{"formula": "film of Cu₃NbSe₄(100) on Rb₂HgO₂(001), coincidence cell 2", "xc": "ML-r2SCAN+rVV10 with HSE06 band edges", "E_v(film) - E_v(substrate) [eV]": 0.2}
{"formula": "film of NiSi₃P₄(102) on Cu₃TaS₄(100)", "xc": "ML-r2SCAN+rVV10 with HSE06 band edges", "E_v(film) - E_v(substrate) [eV]": 0.5}
{"formula": "film of cubic ZnS(110) on CsO(011), coincidence cell 2", "xc": "ML-r2SCAN+rVV10 with HSE06 band edges", "E_v(film) - E_v(substrate) [eV]": -2.6}
{"formula": "Fd-3m C(111) on P63mc BeO(11-20)", "xc": "ML-r2SCAN+rVV10 with HSE06 band edges", "E_v(film) - E_v(substrate) [eV]": 3.2}
{"formula": "P4mm BaTiO3(110) on R-3m Ba2PCl(10-14)", "xc": "ML-r2SCAN+rVV10 with HSE06 band edges", "E_v(film) - E_v(substrate) [eV]": -2.8}
{"formula": "film of IrAs₃(100) on TiO₂(100) [P4₂/mnm], coincidence cell 2", "xc": "ML-r2SCAN+rVV10 with HSE06 band edges", "E_v(film) - E_v(substrate) [eV]": 3.2}
{"formula": "P63mc CdSe(0001)A on I4/mmm Ca4As2O(001)", "xc": "ML-r2SCAN+rVV10 with HSE06 band edges", "E_v(film) - E_v(substrate) [eV]": -0.8}
{"formula": "film of Bi₄Si₃O₁₂(110) on PrOI(001)", "xc": "ML-r2SCAN+rVV10 with HSE06 band edges", "remark": "4f levels left out", "E_v(film) - E_v(substrate) [eV]": -0.6}
{"formula": "film of SiSe₂(110) on GaAsO₄(01-12)", "xc": "ML-r2SCAN+rVV10 with HSE06 band edges", "E_v(film) - E_v(substrate) [eV]": 2.9}
{"formula": "film of SrMoO₄(001) on BaI₂(100)", "xc": "ML-r2SCAN+rVV10 with HSE06 band edges", "E_v(film) - E_v(substrate) [eV]": -2.2}
{"formula": "film of InGaP₂(001) [zincblende (100)] on trigonal Si₃N₄(10-10)", "xc": "ML-r2SCAN+rVV10 with HSE06 band edges", "E_v(film) - E_v(substrate) [eV]": 1.3}
{"formula": "R-3m NaInSe2(11-20) on Fd-3m Ge(110)", "xc": "ML-r2SCAN+rVV10 with HSE06 band edges", "E_v(film) - E_v(substrate) [eV]": -1.9}
{"formula": "film of LaYO₃(100) on CaMg₂Sb₂(0001)", "xc": "ML-r2SCAN+rVV10 with HSE06 band edges", "E_v(film) - E_v(substrate) [eV]": -3.4}
{"formula": "film of WS₂(0001) on Sr₃P₄(110)", "xc": "ML-r2SCAN+rVV10 with HSE06 band edges", "E_v(film) - E_v(substrate) [eV]": -0.6}
{"formula": "film of monoclinic Ga₂O₃(100) on Al₅C₃N(0001)", "xc": "ML-r2SCAN+rVV10 with HSE06 band edges", "E_v(film) - E_v(substrate) [eV]": -3.0}
{"formula": "Pnma Sb2S3(100) on Pna21 CdP2(100), fit 2", "xc": "ML-r2SCAN+rVV10 with HSE06 band edges", "E_v(film) - E_v(substrate) [eV]": -0.8}
{"formula": "film of NdAlO₃(01-12) on Ba₄Sb₂O(001)", "xc": "ML-r2SCAN+rVV10 with HSE06 band edges", "remark": "4f levels left out", "E_v(film) - E_v(substrate) [eV]": -3.1}
{"formula": "R-3m Sr3P2O8(0001) on I-4 ZnGa2Se4(001), fit 2", "xc": "ML-r2SCAN+rVV10 with HSE06 band edges", "E_v(film) - E_v(substrate) [eV]": -2.4}
{"formula": "Fm-3m SrF2(111) on Pbca HfO2(001), fit 3", "xc": "ML-r2SCAN+rVV10 with HSE06 band edges", "E_v(film) - E_v(substrate) [eV]": -2.1}
{"formula": "film of K₂PtS₂(011) on BaNiF₆(10-10)", "xc": "ML-r2SCAN+rVV10 with HSE06 band edges", "E_v(film) - E_v(substrate) [eV]": 3.0}
{"formula": "Pmn21 AgCu2PS4(010) on R-3m KPrS2(0001)", "xc": "ML-r2SCAN+rVV10 with HSE06 band edges", "remark": "4f levels left out", "E_v(film) - E_v(substrate) [eV]": -2.0}
{"formula": "film of hexagonal CdSe(10-10) on Ca₂SnO₄(101)", "xc": "ML-r2SCAN+rVV10 with HSE06 band edges", "E_v(film) - E_v(substrate) [eV]": 1.5}
{"formula": "Ia-3 AgSbF6(110) on Cmcm InBr(010)", "xc": "ML-r2SCAN+rVV10 with HSE06 band edges", "E_v(film) - E_v(substrate) [eV]": -2.8}
{"formula": "film of PbSe(111) on Ca₂AsI(0001)", "xc": "ML-r2SCAN+rVV10 with HSE06 band edges", "E_v(film) - E_v(substrate) [eV]": 0.8}
{"formula": "film of InSe(0001) [P6₃/mmc] on MgSe(100)", "xc": "ML-r2SCAN+rVV10 with HSE06 band edges", "E_v(film) - E_v(substrate) [eV]": -0.3}
{"formula": "P-1 In4Sn3O12(001) on P-3m1 Mg3Sb2(10-11)", "xc": "ML-r2SCAN+rVV10 with HSE06 band edges", "E_v(film) - E_v(substrate) [eV]": -3.4}
{"formula": "film of CoF₂(100) on ZnO(11-20)", "xc": "ML-r2SCAN+rVV10 with HSE06 band edges", "E_v(film) - E_v(substrate) [eV]": 0.2}
{"formula": "P-43m Cu3NbS4(110) on I4/mmm Ba2ZrO4(110), fit 2", "xc": "ML-r2SCAN+rVV10 with HSE06 band edges", "E_v(film) - E_v(substrate) [eV]": 1.2}
{"formula": "film of Li₂S(110) on SrS₂(112)", "xc": "ML-r2SCAN+rVV10 with HSE06 band edges", "E_v(film) - E_v(substrate) [eV]": -1.4}
{"formula": "film of SiS₂(010) on MnPS₃(001), coincidence cell 2", "xc": "ML-r2SCAN+rVV10 with HSE06 band edges", "E_v(film) - E_v(substrate) [eV]": -0.2}
{"formula": "film of tetragonal BaTiO₃(110) on MgI₂(01-11)", "xc": "ML-r2SCAN+rVV10 with HSE06 band edges", "E_v(film) - E_v(substrate) [eV]": -1.6}
{"formula": "film of Se(10-10) on Pb₂ZrTiO₆(110) [perovskite (100)]", "xc": "ML-r2SCAN+rVV10 with HSE06 band edges", "E_v(film) - E_v(substrate) [eV]": 0.4}